Predictions of a model fitted to DFT (not calculations).

[ML-r²SCAN with hybrid band edges] La0.7Ti0.3ON0.43 gate dielectric on GaP (remark: a learned potential made the glass; this method failed a lab check): electron barrier = 0.80 eV
[ML-r²SCAN with hybrid band edges] TiO1.71N0.19 gate dielectric on Si (remark: a learned potential made the glass; this method failed a lab check): electron barrier = -0.06 eV
[ML-r²SCAN with hybrid band edges] GeO2 gate dielectric on SiGe3 (remark: a learned potential made the glass; this method failed a lab check): electron barrier = 1.12 eV
[ML-r²SCAN with hybrid band edges] Nd0.7Y0.3O1.09N0.27 gate dielectric on GaN (remark: a learned potential made the glass; this method failed a lab check; 4f levels left out): electron barrier = 0.85 eV
[ML-r²SCAN with hybrid band edges] Ta0.8Ga0.2O2.2 gate dielectric on 4H-SiC (remark: a learned potential made the glass; this method failed a lab check): electron barrier = 0.41 eV
[ML-r²SCAN with hybrid band edges] Dy2Si2O7 gate dielectric on GaN (remark: a learned potential made the glass; this method failed a lab check; 4f levels left out): electron barrier = 2.78 eV
[ML-r²SCAN with hybrid band edges] Hf0.6Si0.4O2 gate dielectric on Ge (remark: a learned potential made the glass; this method failed a lab check): electron barrier = 3.28 eV
[ML-r²SCAN with hybrid band edges] Ta2Ti2O9 gate dielectric on InAlAs2 (remark: a learned potential made the glass; this method failed a lab check): electron barrier = 0.66 eV
[ML-r²SCAN with hybrid band edges] Ti0.7La0.3O1.85 gate dielectric on 4H-SiC (remark: a learned potential made the glass; this method failed a lab check): electron barrier = -0.26 eV
[ML-r²SCAN with hybrid band edges] La0.8Si0.2O1.6 gate dielectric on 3C-SiC (remark: a learned potential made the glass; this method failed a lab check): electron barrier = 3.20 eV
[ML-r²SCAN with hybrid band edges] Ta0.6La0.4O2.1 gate dielectric on Ge (remark: a learned potential made the glass; this method failed a lab check): electron barrier = 2.34 eV
[ML-r²SCAN with hybrid band edges] Sn0.8Si0.2Mg2 gate dielectric on 4H-SiC (remark: a learned potential made the glass; this method failed a lab check): electron barrier = -0.14 eV
[ML-r²SCAN with hybrid band edges] Tm0.9Si0.1O1.55 gate dielectric on GaN (remark: a learned potential made the glass; this method failed a lab check; 4f levels left out): electron barrier = 1.72 eV
[ML-r²SCAN with hybrid band edges] Be0.6Ge0.4O1.2N0.13 gate dielectric on SiGe3 (remark: a learned potential made the glass; this method failed a lab check): electron barrier = 1.69 eV
[ML-r²SCAN with hybrid band edges] Ga0.8Zr0.2O1.6 gate dielectric on Ge (remark: a learned potential made the glass; this method failed a lab check): electron barrier = 0.88 eV
[ML-r²SCAN with hybrid band edges] Tm0.7Zr0.3O1.65 gate dielectric on GaN (remark: a learned potential made the glass; this method failed a lab check; 4f levels left out): electron barrier = 1.53 eV
[ML-r²SCAN with hybrid band edges] amorphous TaGaO4 on SiGe (remark: a learned potential made the glass; this method failed a lab check): electron barrier = 1.15 eV
[ML-r²SCAN with hybrid band edges] Si0.9Y0.1O1.95 gate dielectric on 4H-SiC (remark: a learned potential made the glass; this method failed a lab check): electron barrier = 2.74 eV
[ML-r²SCAN with hybrid band edges] amorphous In0.9Nd0.1O1.09N0.27 on SiGe (remark: a learned potential made the glass; this method failed a lab check; 4f levels left out): electron barrier = -1.01 eV
[ML-r²SCAN with hybrid band edges] Ba0.9Lu0.1O1.05 gate dielectric on Ge7Sn (remark: a learned potential made the glass; this method failed a lab check): electron barrier = 2.08 eV
[ML-r²SCAN with hybrid band edges] amorphous Er0.6Ta0.4O1.9 on monolayer WS2 (remark: a learned potential made the glass; this method failed a lab check; 4f levels left out): electron barrier = 2.06 eV
[ML-r²SCAN with hybrid band edges] amorphous Si0.9B0.1Te0.43N1.01 on GaN (remark: a learned potential made the glass; this method failed a lab check): electron barrier = 1.78 eV
[ML-r²SCAN with hybrid band edges] La0.8Sc0.2O1.5 gate dielectric on 4H-SiC (remark: a learned potential made the glass; this method failed a lab check): electron barrier = 0.21 eV
[ML-r²SCAN with hybrid band edges] amorphous V2O5 on monolayer WSe2 (remark: a learned potential made the glass; this method failed a lab check): electron barrier = -0.61 eV
[ML-r²SCAN with hybrid band edges] Sc0.6P0.4O1.16N0.5 gate dielectric on 4H-SiC (remark: a learned potential made the glass; this method failed a lab check): electron barrier = 1.50 eV
[ML-r²SCAN with hybrid band edges] Co0.9Ba0.1O1.45 gate dielectric on 4H-SiC (remark: a learned potential made the glass; this method failed a lab check): electron barrier = -0.08 eV
[ML-r²SCAN with hybrid band edges] amorphous La0.5Sm0.5O1.09N0.27 on GaN (remark: a learned potential made the glass; this method failed a lab check; 4f levels left out): electron barrier = 0.86 eV
[ML-r²SCAN with hybrid band edges] amorphous Sm0.6Nb0.4O1.9 on GaAs (remark: a learned potential made the glass; this method failed a lab check; 4f levels left out): electron barrier = 1.36 eV
[ML-r²SCAN with hybrid band edges] amorphous Al0.9Sc0.1O0.91N0.39 on GaN (remark: a learned potential made the glass; this method failed a lab check): electron barrier = 1.93 eV
[ML-r²SCAN with hybrid band edges] amorphous Y0.9Si0.1O1.33N0.15 on GaSb (remark: a learned potential made the glass; this method failed a lab check): electron barrier = 2.09 eV
[ML-r²SCAN with hybrid band edges] Ti0.7Y0.3O1.85 gate dielectric on GaN (remark: a learned potential made the glass; this method failed a lab check): electron barrier = 0.83 eV
[ML-r²SCAN with hybrid band edges] Lu0.6P0.4O1.16N0.5 gate dielectric on GaN (remark: a learned potential made the glass; this method failed a lab check): electron barrier = 2.48 eV